Machine-learned estimates follow: all values approximate what the named method would give, and none is a calculation or measurement. Some random noise has been added.

Evaluating the relaxed adhesion energy (work per area to split the interface, minimized over which surface keeps the impurity) for a layer of Mo (110) on a substrate of β-gallia-structured Ga₂O₃ (100) with 12.8 atoms of F per square nanometre sandwiched between them (remark: this method failed a lab check: a work of adhesion's change between two substrates) with ML-predicted r²SCAN+rVV10 gives 0.7 J/m^2.
The ML-predicted HSE06 number for the pairing energy (neutral pair from neutral constituents, positive means attraction) of Ba on Ge's site next to O on Ge's site in diamond-cubic Ge (Fd-3m) is 3.12 eV.
In the case of the complex formed by H at an interstitial site and a Sr-on-Si substitution in zinc-blende SiGe (alloy in an ordered configuration), the binding energy (positive if they attract) (between neutral defects) from ML-predicted HSE06 is 2.0 eV.
Estimated segregation energy (dopant energy at the best interface site minus that inside the semiconductor) for an extra Sc atom between lattice sites at the interface of Si (001) with an overlayer of Ta₂C (relaxed from COD 8101059) (remark: an idealized interface) (ML-predicted r2SCAN): -2.68 eV.
The interfacial work of separation that ML-predicted r2SCAN assigns to Sn (100)/Ta-terminated TaB₂ (0001) with 0.80 ML of N between film and substrate (remark: not checked against measurements) is 0.9 J/m^2.
With ML-predicted r²SCAN+rVV10, the work of separation (relaxed separated slabs minus the joined interface, per unit area, with the impurity on its preferred side) for a film of Pt (111) on B-terminated TiB₂ (0001) with 5.4 B atoms per square nanometre at the interface (remark: this method has passed no lab check, and failed one on pairs that react) is about 4.0 J/m^2.
This section concerns the Cr/SiGe (110) heterointerface hosting one Zn atom in an interstitial position (remark: an idealized interface), whose best-site segregation energy in ML-predicted r2SCAN is -2.4 eV.
System: Ta on Si's site next to interstitial O in 4H-SiC (P63mc); functional: ML-predicted HSE06; E_bind (energy released on pairing) for neutral pair from neutral constituents: about 2.75 eV.
Turning to the vanadium interstitial at the junction of amorphous Al₀.₇Ca₀.₃O₁.₃₅ and SiGe₃ (001) (remark: an idealized interface; a learned potential made the glass), the ML-predicted r2SCAN segregation energy (negative when the best interface site is more stable than a site inside the semiconductor) amounts to -3.1 eV.
